Estimates for ideal, clean interfaces

When a body-centered tetragonal indium (101)/tetragonal bismuth oxyselenide (101) stack is calculated with surrogate r2SCAN+rVV10 (remark: this method failed a lab check: work of separation), the work of separation per unit area is 0.66 J/m2.

When a trigonal palladium thiophosphate (0001)/trigonal SrZn2P2 (0001) stack is calculated with surrogate r2SCAN+rVV10, the work of separation per unit area is 0.16 J/m2.